a-Ti0.6Ho0.4O1.8/ML WS2 interface by ML-r2SCAN with hybrid band edges (remark: a learned potential made the glass; this method failed a lab check; 4f levels left out) => electron barrier 1.15 eV
KCON4H in P-1, (011) surface, from the bulk band edges by ML-HSE => ionization potential 6.31 eV
F in Al at 650 K by ML-r²SCAN => free energy of segregation to grain boundaries -0.74 eV
crystalline Re on amorphous HfO2 with 4.5 O/nm² between them by ML-r²SCAN (remark: a learned potential made the glass) => unrelaxed work of separation 2.01 J/m²